ML-HSE06 gives the (100) surface of BaV(PO4)2 (space group P-1) (from the bulk band edges) an IP of 8.54 eV.
ML-r²SCAN+U predicts that the (110) surface of MgMoO4 (space group Cmcm) (from the bulk band edges) has an IP of 9.76 eV.
ML-r2SCAN gives the (11-1) surface of YNbO4 (space group C2/c) (from the bulk band edges) an IP of 5.82 eV.
ML-r²SCAN+rVV10 gives the (01-11) surface of Ba5Ge6As2Pb2SO17 (space group P-3m1) (from the bulk band edges) an IP of 4.84 eV.
ML-HSE06 gives the (0001) surface of Cu3PO4 (space group P-3m1) (from the bulk band edges) an IP of 5.75 eV.
ML-r2SCAN gives the (10-1) surface of RbAgCaCl4 (space group P21/m) (from the bulk band edges) an IP of 6.09 eV.
ML-HSE06 gives the (110) surface of HfSnAsPBr2O6 (space group P4mm) (from the bulk band edges) an IP of 6.83 eV.
ML-HSE06 predicts that the (0001) surface of Sr3PbS4 (space group R-3m) (from the bulk band edges) has an IP of 5.02 eV.
ML-HSE06 predicts that the (011) surface of MgFe(GeO3)2 (space group P-1) (from the bulk band edges) has an IP of 5.74 eV.
ML-r2SCAN predicts that the (210) surface of YN (space group Fm-3m) (from the bulk band edges) has an IP of 3.29 eV.
ML-r2SCAN predicts that the (103) surface of SrCa2CdO4 (space group Pnma) (from the bulk band edges) has an IP of 4.27 eV.
ML-r²SCAN+U gives the (112) surface of Sr3V5O12 (space group I41/acd) (from the bulk band edges) an IP of 3.74 eV.
ML-r2SCAN predicts that the (001) surface of Ag3PS3O (space group P1) (from the bulk band edges) has an IP of 5.65 eV.
ML-r2SCAN gives the (101) surface of Ca3Ga2O6 (space group Pbcn) (from the bulk band edges) an IP of 5.37 eV.
ML-HSE06 predicts that the (011) surface of NiZn2O3 (space group Immm) (from the bulk band edges) has an IP of 5.58 eV.
ML-r²SCAN+U predicts that the (112) surface of CaZnFe(SbO4)2(O2) (space group P-1) (from the bulk band edges) has an IP of 7.22 eV.
ML-HSE06 predicts that the (210) surface of Sr2Si (space group Pnma) (from the bulk band edges) has an IP of 2.99 eV.
ML-HSE06 gives the (11-20) surface of CdNiO3 (space group P63/mmc) (from the bulk band edges) an IP of 7.37 eV.
ML-HSE06 gives the (100) surface of ZnBeTe2 (space group I-42d) (from the bulk band edges) an IP of 5.71 eV.
ML-r2SCAN gives the (11-3) surface of NaAgCdSe2 (space group P2/m) (from the bulk band edges) an IP of 4.96 eV.
ML-r2SCAN predicts that the (110) surface of La3GaOSe5 (space group Pm-3) (from the bulk band edges) has an IP of 5.62 eV.
ML-HSE06 predicts that the (110) surface of Li2BaGeS4 (space group I-42m) (from the bulk band edges) has an IP of 5.58 eV.
ML-r2SCAN gives the (010) surface of Ac2HPO2 (space group Imm2) (from the bulk band edges) an IP of 3.25 eV.
ML-r²SCAN+U predicts that the (010) surface of Na2MnWSe4 (space group Pc) (from the bulk band edges) has an IP of 4.81 eV.
ML-HSE06 gives the (100) surface of SrO2 (space group I4/mmm) (from the bulk band edges) an IP of 5.19 eV.
ML-r2SCAN predicts that the (11-20) surface of Mg4CdS5 (space group P3m1) (from the bulk band edges) has an IP of 6.19 eV.
ML-r2SCAN predicts that the (010) surface of Ba4Hf4O11 (space group Pm) (from the bulk band edges) has an IP of 2.57 eV.
ML-HSE06 predicts that the (010) surface of CsLuUS5 (space group Cmcm) (from the bulk band edges) has an IP of 4.37 eV.
ML-HSE06 gives the (11-20) surface of SrMnTeO6 (space group P312) (from the bulk band edges) an IP of 8.47 eV.
ML-HSE06 gives the (101) surface of SrSnS3 (space group Pnma) (from the bulk band edges) an IP of 6.22 eV.
ML-HSE06 predicts that the (011) surface of CsTaO3 (space group Pbcm) (from the bulk band edges) has an IP of 7.19 eV.
ML-r2SCAN predicts that the (001) surface of CaMgSi (space group Pnma) (from the bulk band edges) has an IP of 2.40 eV.